ML estimates (not first-principles results)

According to ML-r2SCAN+rVV10, (N2H6)(BF4)2 (P-1) has a density of states effective mass for electrons of 0.66 m0.
At the ML-r2SCAN level, BaO11P2Ta2 (R-3m) shows a density of states effective mass for electrons of 1.90 m0.
At the ML-r2SCAN+U level, Fe2MgN2O9 (Pnma) shows a density of states effective mass for electrons of 11.8 m0.
According to ML-r2SCAN+rVV10, I3Mn2Te (Pc) has a density of states effective mass for electrons of 2.50 m0.
According to ML-r2SCAN, Ag4BaCa3Sc4Se12 (Cm) has a density of states effective mass for electrons of 1.70 m0.
According to ML-r2SCAN+U, BeO4V2 (P4/nmm) has a density of states effective mass for electrons of 7.0 m0.
At the ML-r2SCAN+rVV10 level, SbOI2 (C2) shows a density of states effective mass for electrons of 1.20 m0.
At the ML-r2SCAN level, AgBe2Cl6Li (C2/c) shows a density of states effective mass for electrons of 0.50 m0.
At the ML-r2SCAN level, CaO8Sb2Zr (I-4m2) shows a density of states effective mass for electrons of 0.44 m0.
At the ML-r2SCAN level, LaOSi (R-3m) shows a density of states effective mass for electrons of 1.92 m0.
According to ML-r2SCAN, GdLuO3 (P31c) has a density of states effective mass for electrons of 2.26 m0.
At the ML-r2SCAN level, Al2Na11O11Ta (P3m1) shows a density of states effective mass for electrons of 0.48 m0.
At the ML-r2SCAN+U level, CuGe2O3 (C2/c) shows a density of states effective mass for electrons of 3.4 m0.
At the ML-r2SCAN+U level, AlMn2O4 (C2/c) shows a density of states effective mass for electrons of 4.5 m0.
According to ML-r2SCAN, LiScF4 (I41/a) has a density of states effective mass for electrons of 29 m0.
According to ML-r2SCAN+rVV10, K3PaS6Sn2 (P-1) has a density of states effective mass for electrons of 21.1 m0.
At the ML-r2SCAN+rVV10 level, Ge6H8CdN6O6 (P21/c) shows a density of states effective mass for electrons of 0.42 m0.
According to ML-r2SCAN, Cs3O6VZn2 (R-3) has a density of states effective mass for electrons of 7.6 m0.
According to ML-r2SCAN+rVV10, Ba2Bi2S5 (P-3m1) has a density of states effective mass for electrons of 0.52 m0.
At the ML-r2SCAN+rVV10 level, C13H14Br2Ti (C2/c) shows a density of states effective mass for electrons of 14.5 m0.
According to ML-r2SCAN+U, CeCl6KPb (P-31c) has a density of states effective mass for electrons of 27 m0.
At the ML-r2SCAN+rVV10 level, AuBr4Ca2Cl10Hg2Rb3 (C2/c) shows a density of states effective mass for electrons of 7.5 m0.
At the ML-r2SCAN level, IrK4Rh3Se8 (R-3m) shows a density of states effective mass for electrons of 0.91 m0.
At the ML-r2SCAN level, As2CaIr2 (P3_221) shows a density of states effective mass for electrons of 2.23 m0.
According to ML-r2SCAN, Ag6ClO20P4Tc3 (P2_1) has a density of states effective mass for electrons of 9.6 m0.
According to ML-r2SCAN+rVV10, C2H6NaO6P (P2_1/c) has a density of states effective mass for electrons of 9.2 m0.
According to ML-r2SCAN, Ca2GeO6Ti (P4/mmm) has a density of states effective mass for electrons of 1.87 m0.
At the ML-r2SCAN+rVV10 level, KLiTcBr6 (P312) shows a density of states effective mass for electrons of 10.5 m0.
At the ML-r2SCAN level, cesium fluoride (CsF) (Pm-3m) shows a density of states effective mass for electrons of 0.92 m0.
At the ML-r2SCAN+U level, HO7P2V (P2_1/c) shows a density of states effective mass for electrons of 8.8 m0.
According to ML-r2SCAN+rVV10, C6H6B2O2 (F-43m) has a density of states effective mass for electrons of 2.8 m0.
According to ML-r2SCAN+rVV10, VC5OTeH4SCl (P-1) has a density of states effective mass for electrons of 8.1 m0.